Estimated by a model fitted to DFT

{"compound": "tetragonal Nb5Si3 (101)/bcc Li (110) junction", "method": "ML-estimated r²SCAN+rVV10", "work of separation [J/m²]": 1.98}
{"compound": "R-3c LaAlO3(11-20) on C2/c Ta2O5(100)", "method": "ML-estimated r²SCAN+rVV10", "work of separation [J/m²]": 1.32}
{"compound": "orthorhombic K2Se3 (110)/rock-salt NaI (100) junction", "method": "ML-estimated r²SCAN+rVV10", "work of separation [J/m²]": 0.18}
{"compound": "pyrochlore Ca2Ta2O7 (110)/tetragonal PtS (101) junction", "method": "ML-estimated r²SCAN+rVV10", "work of separation [J/m²]": 0.49}
{"compound": "Pm-3m LiTl(110) on P63/mmc Ti(10-10)", "method": "ML-estimated r²SCAN+rVV10", "work of separation [J/m²]": 2.22}
{"compound": "cubic NiAl (110)/cubic Fe (110) junction", "method": "ML-estimated r²SCAN+rVV10", "work of separation [J/m²]": 4.39}
{"compound": "trigonal PtSe2 (0001)/tetragonal ZnF2 (100) junction", "method": "ML-estimated r²SCAN+rVV10", "remark": "this method failed a lab check: work of separation", "work of separation [J/m²]": 0.32}
{"compound": "orthorhombic Cs2S3 (010)/rhombohedral LaAlO3 (10-14) junction", "method": "ML-estimated r²SCAN+rVV10", "work of separation [J/m²]": 0.4}
{"compound": "tetragonal Mo3B2 (201)/cubic NbO (100) junction", "method": "ML-estimated r²SCAN+rVV10", "work of separation [J/m²]": 4.29}
{"compound": "tetragonal YB4 (100)/hexagonal Sm (0001) junction", "method": "ML-estimated r²SCAN+rVV10", "work of separation [J/m²]": 2.68}
{"compound": "cubic GaP (110)/cubic ScN (100) junction", "method": "ML-estimated r²SCAN+rVV10", "work of separation [J/m²]": 0.59}
{"compound": "trigonal Sm2O2S (0001)/rhombohedral RbLaSe2 (0001) junction", "method": "ML-estimated r²SCAN+rVV10", "work of separation [J/m²]": 0.1}